# Values estimated by a neural network for materials that may not exist (not calculations)

At the ML-r2SCAN+U level, BiFe<sub>3</sub>NbNaS<sub>2</sub>O<sub>14</sub> (Pnma) (remark: without LO-TO splitting) shows a highest-frequency Γ mode without LO–TO splitting of 1131 cm^-1.

According to ML-r2SCAN+U, NaCr<sub>3</sub>S<sub>2</sub>O<sub>14</sub>H<sub>6</sub> (Cm) (remark: without LO-TO splitting) has a highest-frequency Γ mode without LO–TO splitting of 3681 cm^-1.